| Compound | Symmetry | Case | Method | 90% thermal conductivity accumulation frequency [cm-1] |
|---|---|---|---|---|
| La2Mg8TaN9 | Pna21 | at 300 K | ML-DFT-r2SCAN | 187 |
| Co2Ca4SrN4 | No. 130 | 300 K | ML-DFT-r2SCAN | 147 |
| Pd2Nb4LiNa3O14 | No. 15 | 300 K | ML-DFT-r2SCAN | 222 |
| MoCa2N3 | No. 2 | 300 K | ML-DFT-r2SCAN | 220 |
| ZnLi2B6O11 | No. 15 | 300 K | ML-DFT-r2SCAN | 341 |
| C18H12BrNO3 | No. 1 | 300 K | ML-DFT-r2SCAN | 118 |
| SrAl2S4 (strontium thioaluminate) | No. 70 | 300 K | ML-DFT-r2SCAN | 170 |
| Sr3Ge2B6O16 | P-1 | at 300 K | ML-DFT-r2SCAN | 197 |
| TaVO4 | P21/c | at 300 K | ML-r2SCAN+U | 240 |
| Ag2CrAlBa2S6 | No. 14 | 300 K | ML-DFT-r2SCAN | 142 |
| Bi2SmO4Cl | No. 123 | 300 K | ML-DFT-r2SCAN | 292 |
| Ca4OS3 | No. 215 | 300 K | ML-DFT-r2SCAN | 169 |
| Bi2PdO4 | P4/ncc | at 300 K | ML-DFT-r2SCAN | 127 |
| As14O15 | P-1 | at 300 K | ML-r2SCAN+U | 134 |
| BiMg2SrSb | No. 156 | 300 K | ML-r2SCAN+rVV10 | 83 |
| Eu7I2F12 | P-6 | at 300 K | ML-DFT-r2SCAN | 109 |
| Sr5(PO4)3Cl | P63/m | at 300 K | ML-DFT-r2SCAN | 143 |
| Sb2Ge3O8 | No. 15 | 300 K | ML-r2SCAN+U | 215 |
| MgBe2As2O8 | No. 14 | 300 K | ML-DFT-r2SCAN | 179 |
| In7AlF24 | No. 8 | 300 K | ML-DFT-r2SCAN | 152 |
| Na2InAlS4 | I-4 | at 300 K | ML-r2SCAN+rVV10 | 122 |
| MnCsF4 | No. 63 | 300 K | ML-r2SCAN+U | 466 |
| NbGd2CsO6 | No. 146 | 300 K | ML-DFT-r2SCAN | 125 |
| Sc15GdO24 | No. 148 | 300 K | ML-DFT-r2SCAN | 180 |